At the ML-r2SCAN+rVV10 level, amorphous B₀.₅₉Ge₀.₄₁Ox (remark: a learned potential made the glass) shows a Young's modulus of 32.6 GPa.

At the ML-HSE06 level, amorphous Si₀.₆₇Y₀.₃₃Ox (remark: a learned potential made the glass) shows an estimated gap with tail states of 5.83 eV.